cubic CaF2(111) grown on rhombohedral Te4O9(0001) was studied in ML-r2SCAN+rVV10 with HSE06 band edges, where its ΔEv (film relative to the substrate) equals -2.13 eV. Pb(111) on a Hf-terminated SrHfO3(010) (orthorhombic perovskite type) substrate was studied in ML-r2SCAN+rVV10 (remark: this method failed a lab check), where its W_sep equals 0.59 J/m². The (33-1) surface of monoclinic Zr4Ta10Se5S17 (C2) was studied in ML-r2SCAN meta-GGA, where its surface energy equals 1.02 J/m². Within ML-r2SCAN meta-GGA, the (112) surface of tetragonal SrMg6Ge2 (P4/mmm) is found to have a workfunction of 3.68 eV. Within ML-r2SCAN meta-GGA, monoclinic Zn5Ga6Al (C2/m) is found to have a B0 of 72 GPa. Within ML-r2SCAN+rVV10, monoclinic CrTeAt (Cm) is found to have an estimated bandgap energy of 0.27 eV. Mg2IrP (Amm2) was studied in ML-r2SCAN meta-GGA, where its plasma energy ħω_p equals 4.67 eV. An aluminum-on-magnesium substitution in monoclinic Mg3ZnO4 (Cm) was studied in ML-DD-RSH-CAM (remark: further charges may be stable), where its donor level (+1/0) above Ev equals 6.33 eV. Within ML-r2SCAN meta-GGA, orthorhombic Hf3C2Bi2 (Pbam) is found to have a plasma energy ħω_p of 3.81 eV. Within ML-r2SCAN meta-GGA, MoP/AlAs(110) is found to have a γ_int of 1.52 J/m². Ba3CaY2Sb2O12 (Pnma) was studied in ML-r2SCAN meta-GGA, where its CBM effective mass equals 0.50 m0. N on O's site in Cu2ScGaO4 (P-3m1) was studied in ML-r2SCAN with HSE06 band edges (remark: further charges may be stable), where its acceptor level (0/−1) above Ev equals 0.63 eV. mullite-type Bi2Al4O9(010) grown on monoclinic MgGeO3(110) was studied in ML-r2SCAN+rVV10 with HSE06 band edges, where its ΔEv (film relative to the substrate) equals 0.84 eV. The (112) surface of tetragonal Sc2HfN3 (I4/mmm) was studied in ML-RPBE, where its energy of adsorption of OH (GGA-RPBE) equals -1.45 eV. Within ML-r2SCAN meta-GGA, the mercury–barium anti-site defect pair in cubic BaHg3O4 (Pm-3n) (charge: 0) is found to have an E_f (close antisite pair) of 2.64 eV. Zn8InGa7Se16 (Cmcm) was studied in ML-HSE06 hybrid DFT, where its estimated bandgap energy equals 1.55 eV.